ML-r2SCAN+U predicts that the FeAl$_8$(AsO$_4$)$_9$(40$\bar{1}$) surface (C2, no. 5) (from the bulk band edges) has an electron affinity of 5.05 eV. ML-r2SCAN with HSE06 band edges gives Sm on Th's site in Sr3CeTh2As6 (C2/m) (in the growth that favours it most) (remark: further charges may be stable) a formation energy with Fermi level at valence band top (charge 0) of 0.91 eV. ML-r2SCAN shifted to the HSE06 gap predicts that Ba$_3$Ca$_6$Ge$_4$TeO$_{20}$ (C2/m, no. 12) has a birefringence at long wavelengths of 0.0208. ML-hybrid DFT (HSE06) predicts that La$_4$SnTe$_2$S$_4$ (C2/m, no. 12) has an estimated band gap with spin-orbit coupling of 0.96 eV. ML-DFT (r2SCAN) predicts that the ruthenium zinc antimonide RuZnSb (Pmn2$_1$, no. 31) has a resistivity times mean free path of 19.1 ×10⁻¹⁶ Ω m². ML-r2SCAN+rVV10 gives IrSbS4 (C2/m) a cohesive energy with spin-orbit coupling of 4.03 eV/atom. ML-r2SCAN with HSE06 band edges predicts that a silicon vacancy in TlIn$_3$Si$_4$O$_{14}$ (Cc, no. 9) (in the growth regime where the defect forms most readily) (remark: further charges may be stable) has a formation energy with Fermi level at valence band top (charge +2) of 3.32 eV. ML-DFT (r2SCAN) predicts that BaMgAgTa$_2$ intermetallic (Imm2, no. 44) has a universal anisotropy index of 0.92.